# ML estimates

When amorphous titanium-iron-nitrogen (55 at.% Ti, 6 at.% Fe and 39 at.% N, 2.469 g/cc) is calculated with ML-r²SCAN+rVV10 (remark: a learned potential made the glass), the formation energy is -1.3 eV per atom.

When Pbam Y4C5(110) on Pmn21 Cu2CdSiSe4(010) is calculated with ML-r²SCAN+rVV10 with HSE06 band edges (remark: this method failed a lab check), the n-type SBH is 0.4 eV.

We ran ML-r²SCAN+U on the interchange of one Sn atom and one Ni atom in NiSnO3 (space group Cmcm) (charge: 0) and found that its total energy change on exchanging the positions of two nearby atoms is 1.5 eV.

We ran ML-DFT-r2SCAN on a neutral vacant O site (VO) in EuMoO4F (space group P2_1/c) (O-rich) and found that its defect formation energy is 1.7 eV.

We ran ML-r²SCAN+rVV10 on C14H18BrNO3S (space group P-1) and found that its conduction-band effective mass is 8 m0.

When amorphous S47Mg31Zn22 oxide is calculated with ML-r²SCAN+rVV10 (remark: a learned potential made the glass), the E is 61 GPa.

We ran ML-DFT-r2SCAN on Sr3FeMnTcO9 (space group P3m1) and found that its formation energy per atom is -2.5 eV per atom.

When the (001) facet of CaMgSi2O6 (space group C2/c) is calculated with an ML model of the study of adsorption in HSE06+D4 (starting from r²SCAN's structures), the fluorine adsorption energy E_ads at the HSE06-D4 level is 1.3 eV.

We ran ML-DFT-HSE06 on a C dopant on an O site (CO) in AgBO2 (space group Cc) (remark: further charges may be stable) and found that its (-1/0) thermodynamic transition level above the valence band edge is 1.4 eV.

We ran ML-r²SCAN with HSE06 band edges on NbRh on Cd2SeTe(110) (remark: this method failed a lab check) and found that its n-type SBH is -0.2 eV.

We ran ML-DFT-r2SCAN on the (100) surface of VCd2Ag2BS6 (space group Pmn21) and found that its specific surface energy is 0.4 J m⁻².

When crystalline HfW deposited on Al2O3, interfacial oxygen 4.5 nm⁻² is calculated with ML-DFT-r2SCAN (remark: a learned potential made the glass), the rigid work of separation is 2.9 J m⁻².